# Machine-learning estimates for possibly hypothetical materials (not calculations)

We ran ML-r²SCAN on a (11-20)-oriented Sr$_3$In(ScO$_3$)$_3$ surface in R-3 and found that its surface energy is 1.14 J/m2.
We ran an ML model of a dielectric-dependent hybrid + spin-orbit coupling on the PbZr$_x$Ti$_{1-x}$O$_3$ (x = 0.25)/YScO$_3$ heterojunction on a (001) KNbO$_3$ substrate (remark: this method failed a lab check) and found that its electron barrier from the first layer into the second is 3.19 eV.
We ran ML-r²SCAN on Mn$_2$Ag$_3$ in P4/m and found that its plasma frequency is 4.25 eV.
We ran ML-r²SCAN on Al in dilute solid solution in bcc antimony and found that its heat of solution from its element is -0.08 eV.
We ran ML-r²SCAN on amorphous Al$_2$O$_3$ with a La$_3$Re overlayer (remark: a learned potential made the glass; this method failed a lab check) and found that its effective work function is 3.35 eV.
When a (1 0 2)-oriented LiCa$_4$Sn$_3$ surface in I4/mmm is calculated with ML-r²SCAN, the work function is 3.13 eV.
When monoclinic ZnV$_2$O$_6$(201) deposited on antifluorite Li$_2$O(111) is calculated with ML-r2SCAN+rVV10 (remark: this method failed a lab check), the work of separation is 0.53 J/m².
When rubidium aluminum molybdate in P-3m1 is calculated with ML-r²SCAN (remark: without LO-TO splitting), the top optical phonon is 1017 cm-1.
When a (1 1 0)-oriented Ga$_4$Co$_5$ surface in I4/mmm is calculated with ML-RPBE, the adsorption energy of S by RPBE is -1.38 eV.
When a (1 3 0)-oriented Ti$_3$IrO surface in Cmcm is calculated with ML-r²SCAN, the adsorption energy of CH3 by r2SCAN is -0.32 eV.
We ran ML-HSEsol on Cu$_2$Hg$_3$Ga$_2$O$_2$Cl$_6$ in P-1 (remark: without LO-TO splitting) and found that its top optical phonon is 797 cm-1.
We ran ML-HSE on K2Na2HgP2 in R-3m and found that its electronic permittivity is 4.72.
We ran ML-r2SCAN+rVV10 with HSE06 band edges on the point defect F$_\text{O}$ in C$_8$H$_{12}$Br$_2$O$_4$ in P2$_1$/c (remark: further charges may be stable) and found that its transition level above valence band (+1/0) is 2.28 eV.
We ran ML-r²SCAN on amorphous HfSiO$_4$ with a crystalline AgPt overlayer, interfacial oxygen 7 nm⁻² (remark: a learned potential made the glass; this method failed a lab check) and found that its effective work function is 6.45 eV.
When amorphous Zr66Si21Cu13 oxide is calculated with ML-r2SCAN+rVV10 (remark: a learned potential made the glass), the density is 4.84 g/cm³.
When Zr$_2$AgSi$_3$ in R3m is calculated with ML-r²SCAN, the bulk modulus is 127 GPa.
We ran ML-r2SCAN+rVV10 on a (1 1 0)-oriented Cd$_3$Ga$_2$Si$_3$O$_{12}$ surface in Ia-3d and found that its ionization energy is 6.51 eV.
When the (10-12) surface of Pt3Zn2Al in P-3m1 is calculated with ML-BEEF-vdW, on RPBE's structures, the adsorption energy of O by BEEF-vdW is 0.13 eV.
When Sc$_4$SnS$_4$ in C2/m is calculated with ML-r²SCAN, the predicted band gap is 0.00 eV.
When the KNbO$_3$/BaZr$_x$Sn$_{1-x}$O$_3$ (x = 0.75) heterojunction on a (001) SrTiO$_3$ substrate is calculated with an ML model of a dielectric-dependent hybrid + spin-orbit coupling (remark: this method failed a lab check), the electron barrier from the first layer into the second is 2.63 eV.
We ran ML-r2SCAN+rVV10 with HSE06 band edges on the point defect V$_\text{S}$ in RbYS$_2$ in R-3m (remark: further charges may be stable) and found that its transition level above valence band (+1/0) is 2.89 eV.
We ran an ML model of a dielectric-dependent hybrid + spin-orbit coupling on the β-(Al$_x$Ga$_{1-x}$)$_2$O$_3$ (x = 0.75)/β-Al$_{0.5}$In$_{0.25}$Ga$_{1.25}$O$_3$ heterojunction on a (001) β-Al$_{0.25}$Ga$_{1.75}$O$_3$ substrate (remark: this method failed a lab check) and found that its electron barrier from the first layer into the second is -1.12 eV.
When a-Ga$_{24}$In$_{16}$O$_{60}$ is calculated with ML-r²SCAN (remark: a learned potential made the glass), the static dielectric constant is 13.4.
When interstitial H in Ga2AsP in P-4m2 (in the growth that favours it most) is calculated with ML-r2SCAN with HSE06 band edges (remark: further charges may be stable), the formation energy with Fermi level in mid gap is 2.20 eV.
We ran ML-HSE on C$_5$H$_6$I$_2$OAs in P2$_1$/c and found that its predicted band gap is 2.98 eV.
We ran ML-HSE06 + spin-orbit coupling on the Si$_{1-x}$Ge$_x$ (x = 0.4375)/Si$_{1-x}$Ge$_x$ (x = 0.28125) heterojunction on a (001) InP substrate (remark: this method failed a lab check) and found that its hole barrier from the first layer into the second is 0.08 eV.
When In$_2$Ba$_2$O$_7$ in I4$_1$md is calculated with ML-r2SCAN+U, the shear modulus is 40.6 GPa.
When a-Ge–Ti–O (21.7 at.% Ge, 11.7 at.% Ti and 66.7 at.% O) is calculated with ML-r2SCAN with HSE06's shift (remark: a learned potential made the glass; this method failed a lab check), the predicted Tauc gap is 4.68 eV.
When a-Hf–La–Y–Ga–O (13.1 at.% Hf, 9.3 at.% La, 7.9 at.% Y, 7.1 at.% Ga and 62.6 at.% O) is calculated with ML-r2SCAN+rVV10 (remark: a learned potential made the glass), the Young's modulus is 110 GPa.
We ran ML-RPBE on a (0 1 0)-oriented Lu$_2$PtSn$_6$ surface in Cmmm and found that its adsorption energy of CH3 by RPBE is 0.60 eV.
We ran ML-r²SCAN on NaAgCl$_2$ in Pmma and found that its hole mass is 1.44 m_e.
We ran ML-r2SCAN+rVV10 on scheelite CaWO$_4$(001) deposited on cubic PbSe(111) (remark: this method failed a lab check) and found that its work of separation is 0.20 J/m².